Predictions of a model fitted to DFT for known or invented materials (not first-principles results)

Ba2As2O7 (P-1) was studied in ML-r²SCAN, where its ε_inf equals 2.99.

Within ML-HSE06, trigonal Ba3CaGe2O8 (P-3m1, #164) is found to have an ε_inf of 3.28.

SrSO4 (P21/c) was studied in ML-r²SCAN, where its ε_inf equals 2.63.

monoclinic CsLaO2 (P21/c, #14) was studied in ML-r²SCAN, where its ε_inf equals 3.49.

Within ML-PBEsol+U, on the structure from r2SCAN+U, monoclinic FeHf2SbO8 (C2/m, #12) is found to have an ε_inf of 5.29.

Within ML-r²SCAN, CaAgSF (P4/nmm) is found to have an ε_inf of 4.98.

orthorhombic germanium disulfide (Pbam, #55) was studied in ML-HSE06, on the structure from r2SCAN+D4, where its ion-clamped dielectric constant from the HSE06 hybrid functional equals 4.92.

K3TlTaO3F3 (I4mm) was studied in ML-r²SCAN, where its electronic contribution to the dielectric constant from r2SCAN equals 3.04.

Within ML-r²SCAN, monoclinic LuAu3S6 (C2/m, #12) is found to have an electronic contribution to the dielectric constant from r2SCAN of 9.3.

Hg6GePd2S12 (P-31m) was studied in ML-r²SCAN, where its electronic contribution to the dielectric constant from r2SCAN equals 10.4.

rhombohedral Sr6Co3RuO12 (R32, #155) was studied in ML-HSE06, where its ε_inf equals 4.45.

monoclinic V2O2F3 (Cc, #9) was studied in ML-HSE06, where its ε_inf equals 4.15.